Surrogate-model predictions

Compound	Space group	Case	Functional	Remark	Result
silicon	-	substitutional N on the Si site directly beside W on the Si sublattice	estimated HSE06	shallow levels aren't counted	E(+1/0) − E_VBM 1.11 eV
α-quartz SiO2	-	C occupying one O site and a vacancy left by a missing Si atom on neighbouring sites	ML-predicted HSE06	shallow levels aren't counted	energy of the -1/-2 transition above the valence band top 5.42 eV
ZB GaAs	-	sodium on the gallium site next to a chromium interstitial	ML-predicted HSE06	shallow levels aren't counted	0/-1 level, VBM-referenced 0.77 eV
c-In2O3	-	first-neighbour pair formed by an interstitial Co atom and Mo occupying one In site	ML-estimated HSE06	shallow levels aren't counted	ε(+5/+4) above the valence band maximum 0.88 eV
monoclinic HfO2	-	interstitial F next to interstitial Ni	ML-estimated HSE06	shallow levels aren't counted	location of ε(0/-1) above the valence band edge 3.51 eV
diamond	-	Fe on C's site next to N on C's site	surrogate HSE06	shallow levels aren't counted	ε(-1/-2) − E_V 5.28 eV
bixbyite Y2O3	-	nearest-neighbor pair of an extra, interstitial Li atom and Mn replacing an Y atom	ML-HSE06	shallow levels aren't counted	position of the +2/+1 level above the VBM 1.42 eV
InGaZnO4	P2/m	one Nb atom in place of a host Ga atom paired with one F atom in an interstitial position at nearest-neighbour distance, an ordered alloy	ML-estimated HSE06	shallow levels aren't counted	location of ε(+2/+1) above the valence band edge 0.24 eV
rutile SnO2	P42/mnm	Li on the Sn sublattice paired with a single Sn atom replacing O at nearest-neighbour distance	ML-predicted HSE06	shallow levels aren't counted	transition level for +1/0 relative to the VBM 2.33 eV
m-ZrO2	-	F on O's site next to interstitial K	ML-estimated HSE06	shallow levels aren't counted	+2/0 level, VBM-referenced 4.84 eV
4H-SiC	-	Y occupying one Si site paired with Zn substituting for Si at nearest-neighbour distance	estimated HSE06	shallow levels aren't counted	position of the 0/-1 level above the VBM 0.52 eV
anatase TiO2	-	Al on Ti's site next to Fe on Ti's site	ML-estimated HSE06	shallow levels aren't counted	0/-1 charge-state transition energy above the VBM 1.26 eV